Surrogate-model predictions

1. orthorhombic Pd<sub>3</sub>Te<sub>2</sub>(010) on an orthorhombic SrBi<sub>2</sub>Ta<sub>2</sub>O<sub>9</sub>(100) substrate: ML-predicted r2SCAN+rVV10 (remark: this method failed a lab check: work of separation) work of separation (WoS) 0.9 J/m2
2. Pnma Cr3C(001) on Pnma BaBr2(100): ML-predicted r2SCAN+rVV10 (remark: this method failed a lab check: work of separation) work of separation (WoS) 1 J/m2
3. Pm-3m BaMoO3(110) on F-43m NbFeSb(100): ML-predicted r2SCAN+rVV10 (remark: this method failed a lab check: work of separation) work of separation (WoS) 1.9 J/m2
4. cubic SrF<sub>2</sub>(110) on an orthorhombic Au<sub>2</sub>O<sub>3</sub>(010) substrate: ML-predicted r2SCAN+rVV10 work of separation (WoS) 1 J/m2
5. bcc K(110) on an orthorhombic Pd<sub>2</sub>B(101) substrate: ML-predicted r2SCAN+rVV10 work of separation (WoS) 1.4 J/m2
6. monoclinic XeF<sub>4</sub>(10-2) on an orthorhombic La<sub>2</sub>TiO<sub>5</sub>(001) substrate: ML-predicted r2SCAN+rVV10 work of separation (WoS) 1.5 J/m2
7. hexagonal NiAs(10-10) on a cubic BaSnO<sub>3</sub>(110) substrate: ML-predicted r2SCAN+rVV10 (remark: this method failed a lab check: work of separation) work of separation (WoS) 1.1 J/m2
8. hexagonal HfB<sub>2</sub>(0001) on a rhombohedral KYS<sub>2</sub>(10-14) substrate: ML-predicted r2SCAN+rVV10 (remark: this method failed a lab check: work of separation) work of separation (WoS) 1.5 J/m2
9. cubic TiW(111) [bcc (111)] on an antifluorite Rh<sub>2</sub>P(111) substrate: ML-predicted r2SCAN+rVV10 work of separation (WoS) 5.2 J/m2
10. β-Ta<sub>2</sub>N(10-10) on a hexagonal PtSn(10-10) substrate: ML-predicted r2SCAN+rVV10 work of separation (WoS) 2.6 J/m2
11. ε-Cu<sub>15</sub>Si<sub>4</sub>(100) on a SiO<sub>2</sub>(001) (P4<sub>1</sub>2<sub>1</sub>2) substrate: ML-predicted r2SCAN+rVV10 (remark: this method failed a lab check: work of separation) work of separation (WoS) 1.4 J/m2
12. cubic NbC(100) on a rhombohedral MoS<sub>2</sub>(0001) substrate: ML-predicted r2SCAN+rVV10 (remark: this method failed a lab check: work of separation) work of separation (WoS) 0.7 J/m2
13. L21 Co<sub>2</sub>MnSn(111) on a β-MoTe<sub>2</sub>(001) substrate: ML-predicted r2SCAN+rVV10 work of separation (WoS) 1.6 J/m2
14. R-3c MgCO3(10-14) on Pnma GeSe(100): ML-predicted r2SCAN+rVV10 work of separation (WoS) 0.3 J/m2
15. perovskite Ti<sub>3</sub>AlN(100) on a cubic Cu<sub>3</sub>Au(110) substrate: ML-predicted r2SCAN+rVV10 work of separation (WoS) 3.1 J/m2
16. monoclinic Sr<sub>2</sub>Ru<sub>3</sub>O<sub>10</sub>(10-1) on a fcc Cu(100) substrate: ML-predicted r2SCAN+rVV10 work of separation (WoS) 2 J/m2
17. orthorhombic PtGe<sub>2</sub>(010) on an orthorhombic W<sub>2</sub>C(111) substrate: ML-predicted r2SCAN+rVV10 work of separation (WoS) 3.2 J/m2
18. trigonal Sc<sub>2</sub>C(0001) on a tetragonal Nb<sub>21</sub>S<sub>8</sub>(100) substrate: ML-predicted r2SCAN+rVV10 work of separation (WoS) 2.8 J/m2
19. antiperovskite Ti<sub>3</sub>AlC(111) on a cementite-type Cr<sub>3</sub>C(010) substrate: ML-predicted r2SCAN+rVV10 work of separation (WoS) 5.8 J/m2
20. orthorhombic RuB<sub>2</sub>(110) on a CsCl-type PrCd(110) substrate: ML-predicted r2SCAN+rVV10 work of separation (WoS) 3.2 J/m2
21. hexagonal HfB<sub>2</sub>(11-20) on a rhombohedral Ag<sub>3</sub>AsSe<sub>3</sub>(11-20) substrate: ML-predicted r2SCAN+rVV10 (remark: this method failed a lab check: work of separation) work of separation (WoS) 2 J/m2
22. Os(0001)–Al-ended Nb<sub>2</sub>AlC(0001) (211 MAX structure) interface: ML-predicted r2SCAN+rVV10 (remark: this method has passed no lab check, and failed one on pairs that react) interfacial cleavage energy 4.7 J/m2
23. orthorhombic Ir<sub>2</sub>Si(001) on a monoclinic Pt<sub>5</sub>Se<sub>4</sub>(001) substrate: ML-predicted r2SCAN+rVV10 work of separation (WoS) 2 J/m2
24. trigonal SrMg<sub>2</sub>As<sub>2</sub>(0001) on a trigonal Sm<sub>2</sub>O<sub>2</sub>S(01-11) substrate: ML-predicted r2SCAN+rVV10 work of separation (WoS) 0.8 J/m2
25. rhombohedral B<sub>13</sub>C<sub>2</sub>(01-12) on a tetragonal Sn(100) substrate: ML-predicted r2SCAN+rVV10 work of separation (WoS) 1.9 J/m2
26. tetragonal Nb<sub>5</sub>Si<sub>3</sub>(101) on a marcasite-type NiSb<sub>2</sub>(010) substrate: ML-predicted r2SCAN+rVV10 work of separation (WoS) 2.4 J/m2
27. hexagonal Sr(10-10) on a tetragonal CuGaTe<sub>2</sub>(110) substrate: ML-predicted r2SCAN+rVV10 (remark: this method failed a lab check: work of separation) work of separation (WoS) 1.5 J/m2
28. trigonal SiO<sub>2</sub>(01-11) on a tetragonal CdSnP<sub>2</sub>(110) substrate: ML-predicted r2SCAN+rVV10 work of separation (WoS) 0.9 J/m2
29. monoclinic ZrTe<sub>3</sub>(10-1) on a lorándite TlAsS<sub>2</sub>(001) substrate: ML-predicted r2SCAN+rVV10 (remark: this method failed a lab check: work of separation) work of separation (WoS) 0.3 J/m2
30. Y(0001)–Sc<sub>2</sub>O<sub>3</sub>(110) (bixbyite structure) interface: ML-predicted r2SCAN+rVV10 (remark: this method failed a lab check: a work of adhesion's change between two substrates) interfacial cleavage energy 1.7 J/m2
31. CsCl-type PrCd(100) on a tetragonal WB(112) substrate: ML-predicted r2SCAN+rVV10 work of separation (WoS) 3.1 J/m2
32. cubic ScPt<sub>3</sub>(100) on a tetragonal BaSrTi<sub>2</sub>O<sub>6</sub>(110) [perovskite (100)] substrate: ML-predicted r2SCAN+rVV10 (remark: this method failed a lab check: work of separation) work of separation (WoS) 2.7 J/m2